Estimated by a model fitted to DFT

A carbon–chlorine defect pair (CGa–ClN) in GaN (gallium nitride) was studied in ML-estimated HSE06, where its Eb for (C_Ga-Cl_N)[0] formed from C_Ga[+] + Cl_N[0] + e⁻ (positive means attraction) equals 2.25 eV.